Task: estimate the ML-r²SCAN result for Rb$_2$SrPbO$_3$ (space group I2$_1$3, #199).
Answer: position of the strongest infrared absorption band 450 cm^-1

Q: What does ML-r²SCAN give for ordered GeZr$_{0.75}$Ti$_{0.25}$O$_3$ (space group P1, #1)?
A: The position of the strongest infrared absorption band is 476 cm^-1.

Task: estimate the ML-r²SCAN result for Hf$_2$N$_2$Se (space group P6$_3$/mmc, #194).
Answer: position of the strongest infrared absorption band 505 cm^-1

Task: estimate the ML-r²SCAN result for Na5Nd4Ge4O16F (space group I-4).
Answer: position of the strongest infrared absorption band 726 cm^-1

Task: estimate the ML-r²SCAN result for Ba2CaUO6 (space group P21/c).
Answer: position of the strongest infrared absorption band 543 cm^-1

Task: estimate the ML-r2SCAN+U and HSE06 result for SrSn$_2$Si$_4$O$_{12}$ (space group C2, #5).
Answer: position of the strongest infrared absorption band 905 cm^-1

Q: What does ML-r²SCAN give for ordered LiAlTe$_{0.5}$Se$_{1.5}$ (space group C2, #5)?
A: The position of the strongest infrared absorption band is 345 cm^-1.

Task: estimate the ML-r2SCAN+U and HSE06 result for Ru$_2$SF$_4$ (space group R-3m, #166).
Answer: position of the strongest infrared absorption band 445 cm^-1

Q: What does ML-r2SCAN and HSE06 give for Pb$_2$CuF$_6$ (space group I4/mmm, #139)?
A: The position of the strongest infrared absorption band is 243 cm^-1.

Q: What does ML-r²SCAN give for Cu$_3$VS$_4$ (space group P-43m, #215)?
A: The position of the strongest infrared absorption band is 447 cm^-1.

Task: estimate the ML-r²SCAN result for ordered Mg$_2$Sn$_{0.5}$Si$_{0.5}$ (space group P4/mmm, #123).
Answer: position of the strongest infrared absorption band 233 cm^-1

Q: What does ML-r2SCAN+U and HSE06 give for GaFeCo$_2$NiO$_9$ (space group P2$_1$/m, #11)?
A: The position of the strongest infrared absorption band is 534 cm^-1.

Q: What does ML-r2SCAN+rVV10 and HSE06 give for PbFCl-type gadolinium oxychloride?
A: The position of the strongest infrared absorption band is 352 cm^-1.

Q: What does ML-r²SCAN give for Zn10V6O25 (space group P-6)?
A: The position of the strongest infrared absorption band is 772 cm^-1.

Task: estimate the ML-r²SCAN result for CaBi$_2$SiO$_6$ (space group Pna2$_1$, #33).
Answer: position of the strongest infrared absorption band 878 cm^-1

Q: What does ML-PBEsol+U give for YSbO4 (space group C2/c)?
A: The position of the strongest infrared absorption band is 491 cm^-1.

Task: estimate the ML-r²SCAN result for K3Na3Ga2B4O12 (space group P212121).
Answer: position of the strongest infrared absorption band 1278 cm^-1

Q: What does ML-r2SCAN+U and HSE06 give for ZnMnIrO$_6$ (space group P-31c, #163)?
A: The position of the strongest infrared absorption band is 524 cm^-1.

Task: estimate the ML-r²SCAN result for SrAs$_2$O$_6$ (space group P-31m, #162).
Answer: position of the strongest infrared absorption band 525 cm^-1

Task: estimate the ML-r2SCAN+rVV10 and r2SCAN result for HgCdPCl (space group Pna2$_1$, #33).
Answer: position of the strongest infrared absorption band 288 cm^-1

Task: estimate the ML-r2SCAN+rVV10 and r2SCAN result for BaIF (barium fluoroiodide) (space group P4/nmm, #129).
Answer: position of the strongest infrared absorption band 201 cm^-1

Q: What does ML-r2SCAN+rVV10 and HSE06 give for C$_{14}$H$_8$CuF$_4$N$_4$O$_4$ (space group P-1, #2)?
A: The position of the strongest infrared absorption band is 2186 cm^-1.

Q: What does ML-r²SCAN give for Cs$_2$BaHf$_2$O$_6$ (space group I4/mmm, #139)?
A: The position of the strongest infrared absorption band is 238 cm^-1.

Task: estimate the ML-r2SCAN+U and HSE06 result for K2MnCl4 (space group Pbam).
Answer: position of the strongest infrared absorption band 172 cm^-1